Estimates, from a fitted model

# ML-estimated ionization potential [eV]; ML-estimated bandgap [electron volts]; ML-estimated atomic volume Ω [Å³]
W$_{0.85}$Si$_{0.15}$Se$_{2}$ 5.31 1.36 20.9
K3Y3InI9Cl6 6.58 3.35 38.2
Zn$_{0.6}$Sn$_{1.4}$N$_{2}$ 5.47 1.44 13.41
TaTeH$_{6}$Ti$_{2}$F$_{5}$ 5.36 1.52 11.82
hexagonal Zn$_{1.14}$Sn$_{0.86}$N$_{2}$ (P6$_{3}$mc, no. 186) 5.55 1.52 12.90
HfMgP2 (I-42d, No. 122) 5.21 1.23 19.23
InKCl$_{4}$ 8.58 4.79 30.0
Cd$_{8}$Ca$_{3}$BaSb$_{8}$ 4.45 0.40 29.2